Task: estimate the ML-HSE06+D3 result for RbLaMgSi2Se6 [P-1].
Answer: predicted bandgap 3.09 eV

Task: estimate the ML-HSE06 result for Li$_4$TiSnO$_6$ [P1].
Answer: predicted bandgap 5.12 eV

Task: estimate the ML-HSE06 result for K$_4$Ga$_2$Te$_7$ [C2/m].
Answer: predicted bandgap 1.65 eV

Task: estimate the ML-HSE06 result for NbMoSn$_4$ [I4/mcm].
Answer: predicted bandgap 0.00 eV